# ML estimates for known or invented materials (not calculations)

Calculations on Be3Ni on amorphous SiO2 with ML-r²SCAN (remark: a learned potential made the glass) yield an unrelaxed interfacial separation energy per unit area of 1.97 J m⁻².